Surrogate-model predictions

{"formula": "diamond cubic Si", "case": "Fe interstitial paired with an extra, interstitial Li atom", "xc": "ML-estimated HSE06", "binding energy (positive if they attract) (between neutral defects) [eV]": 0.17}
{"formula": "cubic In2O3", "case": "F at a site normally held by O adjacent to the Li interstitial", "xc": "estimated HSE06", "binding energy (positive if they attract) (Fermi level at the host's own trapped hole's level) [eV]": -0.35}
{"formula": "wurtzite GaN", "sg": "P63mc", "case": "Sc on Ga's site next to interstitial Cl", "xc": "ML-predicted HSE06", "pair binding energy at total charge 0 [eV]": 0.56}
{"formula": "4H-SiC", "sg": "P63mc", "case": "Pt on Si's site next to interstitial vanadium (V, which isn't a vacancy)", "xc": "ML-estimated HSE", "Eb (isolated defects minus complex) for (Pt_Si–vanadium_i)^2- formed from Pt_Si^2- + vanadium_i^0 [eV]": 2.24}
{"formula": "monoclinic ZrO2", "case": "nearest-neighbour pair of Zr at an interstitial site and F substituting for O", "xc": "surrogate HSE06", "binding energy, neutral complex from neutral partners [eV]": 0.77}
{"formula": "monoclinic HfO2", "sg": "P21/c", "case": "complex of a Cu_Hf substitution and Hf in place of one O atom", "xc": "estimated HSE06", "remark": "shallow levels aren't counted", "+5/+4 ionization level above the VBM [eV]": 1.68}
{"formula": "w-AlN", "case": "Be_Al-C_i complex", "xc": "ML-HSE06", "binding energy (positive if they attract) (Be_Al(-1) + C_i(+1) → Be_Al–C_i(0)) [eV]": 1.93}
{"formula": "Al2O3", "sg": "C2/m", "case": "substitutional Ni on the Al sublattice diffusing with a Al vacancy, q = -2, θ-phase", "xc": "ML-estimated r2SCAN", "diffusion barrier [eV]": 2.68}
{"formula": "rutile SnO2", "case": "C_O-Cr_i complex", "xc": "estimated HSE06", "E_B (neutral) [eV]": 2.7}
{"formula": "diamond", "case": "Re interstitial, q = -1", "xc": "ML-estimated r2SCAN", "migration barrier [eV]": 4.36}